Machine-learning estimates (not calculations)

With ML-r2SCAN+rVV10, we obtain for Gd6In2NBr (Fm-3m) a θ_Debye of 250 K.
With ML-DFT (r2SCAN), we obtain for BiNbO4 (P21/c) an average LO phonon energy of 62.8 meV.
Calculations on Ga3Si15B12Mo6Ir4 (#146) with ML-DFT (r2SCAN) yield an absorptive part of the interband relative permittivity at 1 eV of 12.1.
With ML-r2SCAN+U+rVV10, we obtain for In3FeBr5 (#140) a vibrational free energy at 50 K of 13.4 meV/atom.
Calculations on K2HgGeS4 (#121) with ML-r2SCAN+rVV10 shifted to the HSE06 gap yield an absorption threshold for vertical transitions at α = 10 μm⁻¹ of 3.69 eV.
With ML-hybrid DFT (HSE06), we obtain for a Sb monovacancy (VSb) in Mg2Sb2Te5 (#164) (remark: further charges may be stable) a (0/−) thermodynamic transition level below the conduction band edge of 0.79 eV.
With ML-DFT (r2SCAN), we obtain for MgNb2Zn2 (#127) (remark: probably metallic, and in good metals electrons carry most of the heat) a minimal lattice thermal conductivity (k_min) of 1.06 W m⁻¹ K⁻¹.
With ML-DFT (r2SCAN), we obtain for MgZn10Fe6Ge4 (Cm) a max. phononic bandgap width of 4 1/cm.